crystal; method; remark; result
a-SiAlTiOxNy (Si:Al:Ti = 78:16:6, O:N = 70:30); ML-HSE06; a learned potential made the glass; predicted gap with tail states 3.42 eV
amorphous V56Ti44 oxynitride with 12% N; ML-HSE06; a learned potential made the glass; predicted gap with tail states 3.12 eV
amorphous Si73Ta21Ti6 oxide; ML-r2SCAN; a learned potential made the glass; predicted gap with tail states 3.96 eV
a-As₀.₂₆Te₀.₃₅Se₀.₃₉; ML-r2SCAN+D3; a learned potential made the glass; predicted gap without tail states 1.23 eV
amorphous Sb59Al25Y16 oxide; ML-HSE06; a learned potential made the glass; predicted gap with tail states 3.96 eV
amorphous As33Si23Se44; ML-HSE06; a learned potential made the glass; predicted gap without tail states 2.37 eV
a-SiYOxNy (Si:Y = 72:28, O:N = 70:30); ML-r2SCAN; a learned potential made the glass; predicted gap with tail states 3.66 eV
a-Al₀.₅₇Y₀.₂₁Si₀.₁₂Ti₀.₁O₁.₆₁; ML-r2SCAN; a learned potential made the glass; predicted gap with tail states 3.43 eV
amorphous Si69Ta20Y11 oxide; ML-HSE06; a learned potential made the glass; predicted gap with tail states 5.27 eV
amorphous As78Al18Sr4 oxynitride with 14% N; ML-HSE06; a learned potential made the glass; predicted gap with tail states 3.83 eV
amorphous Al61Cr39 oxide; ML-r2SCAN; a learned potential made the glass; predicted gap with tail states 2.40 eV
amorphous Ge37As12Ga7Se31S13; ML-HSE06; a learned potential made the glass; predicted gap without tail states 1.86 eV